1. trigonal I2 Mg2 S1 (space group #165), (101̄0)-oriented surface: ML-r2SCAN+rVV10 ionization energy 6.28 eV
2. KBO2 (space group R-3c): ML-r2SCAN ε_inf 2.31
3. tetragonal Ca6 N2 Po3 (space group #139): ML-r2SCAN+rVV10 E_form -1.40 eV/atom
4. CaBe5P4 (space group R3m), P on Ca's site: ML-HSE06 (remark: further charges may be stable) trap level E_t − E_v (+1/0) 0.66 eV
5. Ga2GeTe (space group I-42d), Mg on Ga's site, in the growth that favours it most: ML-r2SCAN with HSE06 band edges (remark: further charges may be stable) formation energy (E_F = E_g/2) 1.17 eV
6. tetragonal Ba2 Na5 Te2 (space group #129), (110)-oriented surface: ML-r2SCAN surface formation energy 0.25 J/m2
7. monoclinic Al1 Mo1 Si2 (space group #4), (102̄)-oriented surface: ML-r2SCAN vacuum work function 4.48 eV
8. rhombohedral Bi4 Ir2 La8 S2 Te5 (space group #166): ML-r2SCAN+rVV10 estimated E_g 0.00 eV